hexagonal PdCaTe in P-6m2, no. 187 | ML-DFT-r2SCAN | ΔEf with SOC -1.14 eV atom⁻¹